{"compound": "Zn(10-10)–monolayer WSe2 interface", "method": "ML-r²SCAN+rVV10", "unrelaxed interfacial cleavage energy [J m⁻²]": 0.40}
{"compound": "Ta4Rb2O11(20-1)", "space_group": "C2/m", "method": "ML-r2SCAN meta-GGA", "IP [eV]": 5.99}
{"compound": "Nb2Zr2Ba3RbO12(001)", "space_group": "P-4m2", "method": "ML-r2SCAN meta-GGA", "specific surface energy [J m⁻²]": 1.09}
{"compound": "K2Te·5H2O", "space_group": "Cmcm", "method": "ML-r²SCAN+rVV10", "effective mass of electrons [mₑ]": 0.40}
{"compound": "Y3Hf electrode on HfO2, with 2 interfacial O atoms per nm²", "method": "ML-r2SCAN meta-GGA", "remark": "a learned potential made the glass; this method failed a lab check", "metal gate effective work function [eV]": 3.33}
{"compound": "V2Nb4C3O21", "space_group": "Pna21", "method": "ML-r2SCAN meta-GGA", "effective mass of electrons [mₑ]": 2.41}
{"compound": "Pb(111) on La2SiO5(−101) (X1 oxyorthosilicate structure)", "method": "ML-r²SCAN+rVV10", "remark": "this method failed a lab check", "ideal work of separation [J m⁻²]": 0.49}
{"compound": "Li(110) deposited on AlGaN2(010) [wurtzite (10-10)]", "method": "ML-r²SCAN+rVV10", "remark": "this method failed a lab check", "ideal work of separation [J m⁻²]": 2.04}
{"compound": "C14H10CdO6(100)", "space_group": "P2/c", "method": "ML-RPBE", "RPBE-calculated adsorption energy E_ads for CO [eV]": -0.03}
{"compound": "CsCTeBr3", "space_group": "P21/c", "method": "ML-r2SCAN meta-GGA", "ε_elec from r2SCAN": 3.81}
{"compound": "La2CuGaO6", "space_group": "R-3", "method": "ML-HSE06, on the structure from r²SCAN+U", "high-frequency relative permittivity": 6.28}
{"compound": "amorphous Fe–Ti–B (41 at.% Fe, 40 at.% Ti and 19 at.% B)", "method": "ML-r2SCAN meta-GGA", "remark": "a learned potential made the glass", "energy of formation ΔEf [eV per atom]": -0.13}
{"compound": "ThP(100) deposited on TbN(100)", "method": "ML-r²SCAN+rVV10", "remark": "this method failed a lab check", "ideal work of separation [J m⁻²]": 1.10}
{"compound": "CH3CoNa3O7Cl2", "space_group": "P21/m", "method": "ML-r²SCAN+rVV10", "remark": "without LO-TO splitting", "top zone-centre optical mode [cm-1]": 3733}
{"compound": "Cu2AsO4F", "space_group": "C2/c", "system": "neutral As-site vacancy, As-rich chemical potentials", "method": "ML-r2SCAN meta-GGA", "defect formation energy [eV]": 8.16}
{"compound": "amorphous Hf0.51Ge0.27Bi0.15Si0.07Ox", "method": "ML-r2SCAN meta-GGA", "remark": "a learned potential made the glass", "static dielectric constant ε0": 14.9}
{"compound": "Sc7Cu4P6Rh7Au", "space_group": "P4/mmm", "method": "ML-r2SCAN meta-GGA", "bare plasma frequency ωpl [eV]": 3.04}
{"compound": "TiZn2/CdS(000-1) stack", "method": "ML-r²SCAN with HSE06 band edges", "remark": "this method failed a lab check", "Ec − EF at the interface [eV]": 0.44}
{"compound": "ZrK2Sb2S6", "space_group": "C2/m", "method": "ML-r²SCAN+rVV10", "bulk modulus [GPa]": 37.2}
{"compound": "CrBaS2(001)", "space_group": "P4/nmm", "method": "ML-r2SCAN meta-GGA", "work function Φ [eV]": 2.98}
{"compound": "FeCaGeSi2", "space_group": "I4mm", "method": "ML-r2SCAN meta-GGA", "bulk modulus [GPa]": 87}
{"compound": "SrB2O5H2", "space_group": "Cm", "method": "ML-r²SCAN+rVV10", "estimated band gap [eV]": 5.90}
{"compound": "C9H8N3O5SV", "space_group": "P21/m", "method": "ML-r2SCAN meta-GGA", "direction-averaged phonon thermal conductivity of the isotopically pure crystal at 300 K from the Boltzmann transport equation with r2SCAN [W m⁻¹ K⁻¹]": 1.69}
{"compound": "InPb2O4(311)", "space_group": "Fd-3m", "method": "ML-r2SCAN meta-GGA", "H2O adsorption energy (r2SCAN) [eV]": -0.85}
{"compound": "β-Al0.5In0.25Ga1.25O3/β-Al1.25Ga0.75O3 on β-Al0.75Ga1.25O3(−201)", "method": "an ML model of a dielectric-dependent hybrid with spin–orbit coupling", "remark": "this method failed a lab check", "conduction band offset Ec(β-Al1.25Ga0.75O3) − Ec(β-Al0.5In0.25Ga1.25O3) [eV]": 0.83}
{"compound": "Ni3VS4", "space_group": "P-43m", "system": "V vacancy, in the growth that favours it most", "method": "ML-r²SCAN with HSE06 band edges", "remark": "further charges may be stable", "energy of defect formation with the Fermi level at the gap centre [eV]": 1.73}
{"compound": "amorphous Ge24As9Si11Ta56", "method": "ML-r²SCAN with HSE06's shift", "remark": "a learned potential made the glass; this method failed a lab check", "estimated Tauc gap energy ET [eV]": 2.69}
{"compound": "alpha-elemental tantalum", "system": "dilute Sb dopant", "method": "ML-r2SCAN meta-GGA", "heat of solution ΔH_sol from the pure element [eV]": -0.46}
{"compound": "Rh2PdPt9", "space_group": "P4/mmm", "system": "Pt and Rh on each other's sites, charge: 0", "method": "ML-r2SCAN meta-GGA", "defect formation energy E_form of a closely spaced antisite pair [eV]": -0.07}
{"compound": "amorphous Ge1O0.8N0.8 on Ge", "method": "ML-r²SCAN with hybrid band edges", "remark": "a learned potential made the glass; this method failed a lab check", "electron injection barrier [eV]": 1.00}
{"compound": "TiGa3/AlGaAs2(001) stack", "method": "ML-r²SCAN with HSE06 band edges", "remark": "this method failed a lab check", "Ec − EF at the interface [eV]": 0.84}
{"compound": "AlN(11−20) covered by Rh(111)", "method": "ML-r²SCAN+rVV10 with HSE06 band edges", "Ec − EF at the interface [eV]": 3.30}